Neural-network predictions (not calculations)

We ran ML-r2SCAN+rVV10 on K$_{3}$AmPa$_{3}$Cl$_{22}$ (potassium americium protactinium chloride) (Pmmn, orthorhombic) and found that its average electron effective mass is 13.2 m0.

We ran ML-r2SCAN+rVV10 on Sr$_{2}$AuAs (strontium gold arsenide) (Fm$\bar{3}$m, cubic) and found that its hole effective mass m$_{h}$* is 0.172 m0.

When SrPd$_{2}$As$_{2}$ (strontium palladium arsenide) (P4/nmm, tetragonal) is calculated with ML-r²SCAN, the ħω_p is 4.13 eV.

We ran an ML model of a dielectric-dependent hybrid with spin–orbit coupling on the Ba$_{0.5}$Sr$_{0.5}$Hf$_{0.25}$Sn$_{0.75}$O$_{3}$/AgNb$_{x}$Sb$_{1-x}$O$_{3}$ (x = 0.75) interface on NdScO$_{3}$(001) (remark: this method failed a lab check) and found that its CBO (AgNb$_{0.75}$Sb$_{0.25}$O$_{3}$ relative to Ba$_{0.5}$Sr$_{0.5}$Hf$_{0.25}$Sn$_{0.75}$O$_{3}$) is -1.59 eV.

We ran ML-r²SCAN on a crystalline Cr$_{3}$Ag gate on a-HfO$_{2}$, interfacial oxygen 7 nm⁻² (remark: a learned potential made the glass) and found that its unrelaxed work of separation is 2.38 J m-2.

When P4/nmm LaCuOS(001) on Pnma YF3(010) is calculated with ML-r2SCAN+rVV10 with HSE06 band edges, the VBO (LaCuOS relative to YF$_{3}$) is 6.11 eV.

We ran ML-r²SCAN on a neutral missing zirconium atom in Zr$_{2}$RhIn intermetallic (P4/mmm, tetragonal) (μ_Zr at the Zr-rich limit) and found that its formation energy is 1.42 eV.

We ran ML-r2SCAN+rVV10 with HSE06 band edges on a fluorine-on-selenium substitution in Mg$_{6}$Be$_{9}$Se$_{10}$O$_{5}$ (P4$_{2}$/mnm, tetragonal) (at the defect's most favorable μ limit) (remark: further charges may be stable) and found that its formation energy with the Fermi level at midgap is 1.32 eV.